Machine-learned estimates follow: all values approximate what the named method would give, and none is a calculation or measurement. Some random noise has been added.

Method: ML-HSE06; property: pairwise binding energy; structure: a defect pair in Si2N2O with As occupying one N site next to one Mn atom in an interstitial position (remark: all defects neutral); value: 0.9 eV.
Using ML-HSE06, we find that the binding energy (cost of moving the two defects far apart, all species neutral) for a defect pair in SrTiO3 (I4/mcm) with Ba occupying one Sr site next to N occupying one O site is 0.4 eV.
The ML-HSE06 number for the binding energy (drop in energy from two distant neutral defects to one neutral pair) of a complex of the Zn interstitial and one Be atom in place of a host B atom at nearest-neighbour separation in cubic BN is about 7.3 eV.
In ML-HSE06, the binding energy (drop in energy from two distant neutral defects to one neutral pair) associated with ZnO with Li at a site normally held by Zn sitting right next to the Co interstitial is 3.5 eV.
With exchange and correlation described by ML-HSE06, the binding energy (energy released when two neutral defects form a neutral pair) for P at a site normally held by Y and one Zn atom in an interstitial position side by side in bixbyite Y2O3 is about 3.3 eV.
The neutral binding energy (referenced to the two isolated neutral defects, positive if pairing is favoured) that ML-HSE06 assigns to P occupying one O site next to interstitial Al in bixbyite Sc2O3 is 4.36 eV.
The ML-HSE06 binding energy (drop in energy from two distant neutral defects to one neutral pair) for one Ti atom in an interstitial position with an interstitial Nb atom as its nearest neighbour in Si3N4 is 1.44 eV.
